# Estimates from a network trained on simulations for possibly hypothetical materials (not calculations)

According to ML-r2SCAN, neutral V_Ga in GaPdO4 (space group P21/c) (μ_Ga at the Ga-rich limit) has a formation enthalpy of 7.86 eV.
At the ML-r2SCAN with HSE06 band edges level, the CuAl2/GaP (100) metal-semiconductor junction (remark: this method failed a lab check) shows an electron barrier height of 1.19 eV.
At the ML-r2SCAN level, Rb2CdP2O7 (1 1 0) (space group P21/c) shows an IP of 5.67 eV.
According to ML-r2SCAN, Cs3Ac2NpSe6 (space group C2/m) has an optical dielectric constant calculated with r2SCAN of 4.81.
According to ML-r2SCAN+rVV10 with HSE06 band edges, a Pt (001)/PbF2 (111) stack has an electron barrier height of 3.21 eV.
According to ML-r2SCAN, Ta3Rh7 (1 0 0) (space group C2/m) has a work function Φ of 4.27 eV.
According to ML-r2SCAN+rVV10, the interchange of one Y atom and one Se atom in Y8Se9 (space group P-1) (charge: 0) has a swap energy ΔE_swap for two nearby atoms of 7.14 eV.
At the ML-r2SCAN level, a Ti3Si/amorphous ZrO2 stack (remark: a learned potential made the glass; this method failed a lab check) shows a Φm,eff of 3.78 eV.
At the ML-r2SCAN level, neutral V_C in LaAuBC (space group P4/nmm) (μ_C at the C-rich limit) shows a formation enthalpy of 1.01 eV.
According to ML-r2SCAN+U, Sr16Fe5Hf11O47 (space group P1) has a formation energy per atom of -3.26 eV/atom.
At the ML-r2SCAN level, the interchange of one Sc atom and one Cr atom in Sc2Ti2MnCrAg2C2 (space group P4mm) (charge: 0) shows a swap energy ΔE_swap for two nearby atoms of 0.73 eV.
According to ML-HSE06 + spin-orbit coupling, the Al0.3125Ga0.6875As0.9375Sb0.0625–Al0.3125Ga0.6875As heterointerface (substrate: Si0.75Ge0.25(001)) (remark: this method failed a lab check) has an Ev(first layer) - Ev(second layer) of 0.14 eV.
According to ML-r2SCAN, TaRhPd2 (space group P4/mmm) has a predicted electronic band gap of 0.00 eV.
At the ML-r2SCAN+rVV10 with HSE06 band edges level, a Cd (0001)/layered boron nitride-type BN (0001) stack shows an electron barrier height of 2.69 eV.
According to ML-r2SCAN, VCr4Co14 (1 0 0) (space group P-1) has a surface energy per unit area of 2.58 J m-2.
According to ML-r2SCAN, ZnAl2SiN4 (space group Pc) (remark: without LO-TO splitting) has a highest optical phonon frequency at Γ of 867 cm⁻¹.
At the ML-r2SCAN level, LiPbSiO4 (0 0 1) (space group P4122) shows an IP of 5.76 eV.
At the ML-r2SCAN+rVV10 level, amorphous SiAlBLaOx (Si:Al:B:La = 55:26:14:5) (remark: a learned potential made the glass) shows a ΔE_form of -3.00 eV/atom.
According to ML-r2SCAN+D3, amorphous Ge–Te–Se (22 at.% Ge, 32 at.% Te and 46 at.% Se) (remark: a learned potential made the glass) has an energy of formation per atom of -0.06 eV/atom.
At the ML model of a learned potential level, amorphous Si83Al11Y6 oxide shows a density of 2.37 g/cm^3.
According to ML-r2SCAN, Zr15Sn5IrRu18N3 (space group F-43m) has an elastic shear modulus of 108 GPa.
At the ML-r2SCAN+rVV10 level, C10H14MnO9 (0 1 1) (space group P-1) shows an IP of 4.85 eV.
According to ML-r2SCAN with HSE06 band edges, the Hf5Ga3/SiGe (110) metal-semiconductor junction (remark: this method failed a lab check) has an electron barrier height of 0.55 eV.
According to ML-r2SCAN+rVV10, a dilute In solute in Sb (space group R-3m) has a heat of solution with respect to the pure elemental solute of 0.12 eV.